Calculated results with some random noise added

With approximate HSE06, we obtain for a complex of tantalum at a hafnium site and an oxygen vacancy in Hf0.5Zr0.5O2 in hafnia's polar orthorhombic form, with Hf and Zr in alternate (001) planes a +3/+1 charge-state transition energy above the VBM of 3.8 eV.

Calculations on a Lu atom occupying a Hf site paired with interstitial Li in monoclinic HfO2 (space group P21/c) with approximate HSE06 yield a binding energy (positive if they attract) (Fermi level at mid-gap) of 0.73 eV.

Calculations on the first-neighbour pair formed by the Cl_O substitutional defect and substitutional Ca on the Ga site in β-Ga2O3 with approximate HSE06 yield a reaction energy gain for Ca_Ga(-1) + Cl_O(+1) → Ca_Ga–Cl_O(0) of 0.24 eV.

Calculations on Mo on interstitial sites [+3] in α-Al2O3 (unpaired electrons: 3) with approximate r2SCAN (remark: 1 of the search's elastic bands or relaxations gave no result, which could hide a lower path) yield a migration barrier (along [0 0 1]) of 3.76 eV.